compound	space group	system	theory	remark	result
ordered InAs0.75P0.25	Pmm2	Mn_In	ML-r2SCAN+rVV10 with HSE06 band edges	further charges may be stable	acceptor level (0/-) above Ev 0.23 eV
Mo2N/O-terminated diamond(110) stack	-	-	ML-r²SCAN	-	specific interfacial energy -1.09 J m⁻²
Ta3Ir4In2Sb3	P2_1	-	ML-HSE	-	predicted band-gap energy 1.24 eV
a-Ga0.8Be0.2B1.37N0.15/GaN stack	-	-	ML-r2SCAN with hybrid band edges	a learned potential made the glass; this method failed a lab check	conduction band offset (Ga0.8Be0.2B1.37N0.15 relative to GaN) 1.00 eV
amorphous Si67Ta24Ti9 oxynitride with 36% N	-	-	an ML model of a learned potential	-	mass density (ρ) 4.07 g/cm^3
AlTe	R3m	-	ML-r2SCAN and r2SCAN+rVV10	-	ε∞ 7.27
Ca3MnNi14O20	Cmm2	-	ML-r2SCAN+U	-	effective mass of holes 2.53 mₑ
CdMg4Se4S	Imm2	interstitial Be, in the growth that favours it most	ML-r2SCAN with HSE06 band edges	further charges may be stable	formation energy with the Fermi level at midgap 1.45 eV
DyNiB4	I4/mmm	-	ML-r²SCAN	-	Drude plasma frequency 2.70 eV
Ti3Fe	Pm-3n	-	ML-r²SCAN	without LO-TO splitting	ω_max(Γ) 291 1/cm
(01-117)-oriented Ag4CrGa3Te8 surface	R-3m	-	ML-BEEF-vdW, on RPBE's structures	-	energy of adsorption Ead of hydrogen at the BEEF-vdW level 0.16 eV
(21-30)-oriented ScF2GeN2 surface	P6_3mc	-	ML-RPBE	-	DFT (RPBE) adsorption energy for H* -0.63 eV